Surrogate-model predictions

ML-estimated HSE06 run on Y3Al5O12 in Ia-3d, +2 state of the interstitial Ru atom, garnet finished: energy barrier for diffusion (excluding formation) = 1.34 eV
ML-estimated HSE06 run on ZrO2, Al_i in charge state +1, tetragonal finished: energy barrier for diffusion (excluding formation) = 1.8 eV
ML-estimated HSE06 run on In2O3 in Ia-3, Co interstitial in charge state 0, bixbyite finished: rate-limiting migration barrier = 0.6 eV
estimated r2SCAN run on Ir, F(Ir) diffusing via V(Ir), fcc finished: long-range migration barrier = 1.48 eV
ML-estimated HSE06 run on GaAs in F-43m, +2 state of diffusing Hf interstitials, zinc-blende finished: migration barrier = 1.83 eV
ML-estimated r2SCAN run on monoclinic HfO2, interstitial P atoms with charge +3 finished: migration barrier = 2.55 eV
ML-HSE06 run on CdTe, interstitial Mo, q = +3, zinc-blende finished: kinetic barrier to long-range diffusion = 1.23 eV
surrogate HSE06 run on 3C-SiC, vacancy-mediated N_Si (V_Si partner), q = -1 finished: migration barrier = 6.26 eV
ML-estimated r2SCAN run on La2O3 in P-3m1, +1 state of substitutional Ga on the O sublattice diffusing with a O vacancy, hexagonal finished: migration enthalpy = 2.36 eV
ML-predicted r2SCAN run on C, 0 state of Re in interstitial configuration, diamond-cubic finished: kinetic barrier to long-range diffusion = 3.42 eV
ML-HSE06 run on BAs, diffusing Hf interstitials carrying total charge +2, zinc-blende finished: migration barrier = 2.58 eV
surrogate HSE06 run on SnO2 in P42/mnm, interstitial Co diffusion, rutile, charge 0 finished: rate-limiting migration barrier = 0.32 eV
ML-predicted r2SCAN run on GeO2, vacancy-mediated Sb_Ge (V_Ge partner) in charge state -3, rutile finished: migration enthalpy = 3.14 eV
ML-estimated r2SCAN run on zinc-blende AlAs, Si_i in the -1 charge state finished: long-range migration barrier = 0.87 eV
estimated r2SCAN run on GaSb, Ru in interstitial configuration carrying total charge +2, zinc-blende finished: migration barrier = 0.96 eV
ML-HSE06 run on zinc-blende ZnSe, Ta interstitial, q = +4 finished: migration enthalpy = 1.57 eV
estimated HSE06 run on α-Al2O3, mobile interstitial Ta [+1] finished: migration enthalpy = 2.78 eV
ML-estimated r2SCAN run on TiO2 in P42/mnm, vanadium migration by the interstitial mechanism, rutile, charge +2 finished: migration barrier = 1.38 eV
ML-predicted HSE06 run on ZnTe, -2 state of interstitially diffusing C, zinc-blende finished: migration barrier = 0.92 eV
estimated r2SCAN run on SiO2 in P3221, Br migration by the interstitial mechanism, α-quartz, charge -1 finished: diffusion barrier = 0.23 eV
ML-estimated r2SCAN run on fluorite CaF2, substitutional Si on the Ca sublattice diffusing with a Ca vacancy in the -2 charge state finished: energy barrier for diffusion (excluding formation) = 1.8 eV
surrogate HSE06 run on bulk 2H-MoS2, Ru interstitial with charge +2 finished: migration enthalpy = 1.48 eV
ML-r2SCAN run on SrTiO3, As in interstitial configuration carrying total charge +5, tetragonal finished: migration barrier = 1.86 eV
ML-r2SCAN run on GaP, interstitial Pt atom in charge state 0, zinc-blende finished: diffusion barrier = 0.66 eV
ML-predicted r2SCAN run on WS2, interstitially diffusing Mo in charge state +3, bulk 2H finished: migration barrier = 1.44 eV
ML-predicted r2SCAN run on Si2N2O in Cmc21, interstitial Pd diffusion, orthorhombic, charge +2 finished: diffusion barrier = 0.55 eV
estimated HSE06 run on rhombohedral LaAlO3, Co in interstitial configuration with charge +1 finished: migration barrier = 2.11 eV
ML-estimated r2SCAN run on HfZrO4 in Pc, interstitial rhenium diffusion, ordered ferroelectric, charge +2 finished: rate-limiting migration barrier = 2.55 eV
surrogate r²SCAN run on ordered crystalline InGaZnO4, diffusion of interstitial vanadium, singly positive finished: migration barrier = 0.99 eV
ML-HSE06 run on wurtzite BeO, In on the Be site paired with a Be vacancy [-3] finished: hopping barrier for long-range diffusion = 2.25 eV
ML-r2SCAN run on InGaAs2 in P-4m2, interstitial Mo atoms, q = +3, ordered zinc-blende finished: hopping barrier for long-range diffusion = 1.26 eV
surrogate r2SCAN run on TiSi2 in Fddd, Li hopping via vacancies, C54, on Si's site, paired with a vacancy of Si finished: diffusion barrier = 1.17 eV